ML-DFT-r2SCAN predicts that BiInTb3 in Pm-3m has a longitudinal elastic wave velocity (vl) of 3.38 km/s.